A fitted model's guesses for known or invented materials (not simulated directly).

ML-r²SCAN+U run on ScV2O6 (P-1, No. 2), (001)-oriented surface, from the bulk band edges finished: ionization potential = 6.21 eV
ML-DFT (r2SCAN) run on SrMgSbF (P4/nmm), (100) surface, from the bulk band edges finished: ionization potential = 3.87 eV
ML-hybrid DFT (HSE06) run on Zn3CdSe4 (P-43m, No. 215), (210)-oriented surface, from the bulk band edges finished: ionization potential = 6.24 eV
ML-hybrid DFT (HSE06) run on PtSbP (P2_13, No. 198), (110)-oriented surface, from the bulk band edges finished: ionization potential = 5.10 eV
ML-hybrid DFT (HSE06) run on Y2SiSn2S7 (P21), (100) surface, from the bulk band edges finished: ionization potential = 5.54 eV
ML-DFT (r2SCAN) run on Ag2V4O11 (P-1), (010) surface, from the bulk band edges finished: ionization potential = 6.64 eV
ML-r²SCAN+rVV10 run on WO2F2 (P3, No. 143), (01-12)-oriented surface, from the bulk band edges finished: ionization potential = 9.61 eV
ML-hybrid DFT (HSE06) run on TiTaN3 (Ibca, No. 73), (011)-oriented surface, from the bulk band edges finished: ionization potential = 6.32 eV
ML-hybrid DFT (HSE06) run on K2In4Cu4Se9 (C2/m, No. 12), (110)-oriented surface, from the bulk band edges finished: ionization potential = 4.93 eV
ML-hybrid DFT (HSE06) run on Ni2Al2Se5 (P-3m1, No. 164), (10-18)-oriented surface, from the bulk band edges finished: ionization potential = 5.76 eV
ML-hybrid DFT (HSE06) run on Sr2HfO4 (Pbam, No. 55), (010)-oriented surface, from the bulk band edges finished: ionization potential = 4.95 eV
ML-hybrid DFT (HSE06) run on Ag3CrO4Cl (P4/nmm, No. 129), (103)-oriented surface, from the bulk band edges finished: ionization potential = 6.94 eV
ML-hybrid DFT (HSE06) run on Cd2TeS (I-42d, No. 122), (102)-oriented surface, from the bulk band edges finished: ionization potential = 6.09 eV
ML-hybrid DFT (HSE06) run on YAgTiO4 (P21/m), (20-1) surface, from the bulk band edges finished: ionization potential = 6.98 eV
ML-DFT (r2SCAN) run on SrLa2ZnS5 (I4/mcm), (112) surface, from the bulk band edges finished: ionization potential = 5.58 eV
ML-DFT (r2SCAN) run on BaCO3 (Pnma), (100) surface, from the bulk band edges finished: ionization potential = 5.96 eV
ML-hybrid DFT (HSE06) run on Ba2Ge (Fm-3m, No. 225), (110)-oriented surface, from the bulk band edges finished: ionization potential = 2.56 eV
ML-r²SCAN+rVV10 run on CdGaAsSe (R3m, No. 160), (11-20)-oriented surface, from the bulk band edges finished: ionization potential = 5.38 eV
ML-DFT (r2SCAN) run on LaScO3 (R-3c), (10-11) surface, from the bulk band edges finished: ionization potential = 4.92 eV
ML-r²SCAN+rVV10 run on Sr3ScAs3 (P2_1/c, No. 14), (001)-oriented surface, from the bulk band edges finished: ionization potential = 3.40 eV
ML-DFT (r2SCAN) run on Ag2FeAlSe4 (Pmn21), (110) surface, from the bulk band edges finished: ionization potential = 5.74 eV
ML-r²SCAN+U run on Ge2WO5 (C2), (10-1) surface, from the bulk band edges finished: ionization potential = 6.28 eV
ML-DFT (r2SCAN) run on LuYAl2O6 (Ibca, No. 73), (111)-oriented surface, from the bulk band edges finished: ionization potential = 6.69 eV
ML-DFT (r2SCAN) run on Ba2SrWO6 (Fm-3m, No. 225), (111)-oriented surface, from the bulk band edges finished: ionization potential = 3.01 eV